Approximate values from a learned model (not first-principles results).

ScPdSb (F-43m), C incorporated on the Sb sublattice | ML-r2SCAN with HSE06 band edges (remark: further charges may be stable) | ε(1−/0) − E_v 0.00 eV
CsSmSiS4 (P2_12_12_1), O incorporated on the S sublattice, in the growth that favours it most | ML-r2SCAN+rVV10 with HSE06 band edges (remark: further charges may be stable) | defect formation energy E^f for a mid-gap Fermi level 0.73 eV
S16H12CdN10O6 (P-1) | ML-r2SCAN+rVV10 | estimated energy band gap 2.77 eV
La3Ir2PtSn3 (P-62m) | ML-DFT-r2SCAN | B_0 110 GPa